Rough figures, taken from calculations and perturbed at random

We ran approximate HSE06 on a complex of a Zr-on-Al substitution and a Ga-on-Al substitution in corundum (Al₂O₃) (remark: some electrons of Ga_Al–Zr_Al(-2) may be the host's own) and found that its E(-1/-2) - E_VBM is 8.11 eV.
When Si on B's site next to interstitial H in h-BN (P63/mmc) is calculated with approximate HSE06, the E(+2/0) - E_VBM is 2.3 eV.
When Li on Be's site next to Li on Be's site in wurtzite BeO (P63mc) is calculated with approximate HSE06, the association energy ((Li_Be-Li_Be)⁰ from Li_Be⁰ + Li_Be⁰, positive if bound) is 0.37 eV.
When Ruᵢ diffusion in HfSiO₄ (I4₁/amd) (zircon-type, +2 charge state) is calculated with approximate HSE06 (remark: At the highest saddle the closed shell isn't the lowest electronic state; If the spin changes on the way, to 2 unpaired electrons, the barrier in r2SCAN could be as low as 1.84 eV; If the spin changes on the way, to 2 unpaired electrons, the barrier in HSE06 could be as low as 1.96 eV), the migration energy barrier along the [0 0 1] direction is 2.24 eV.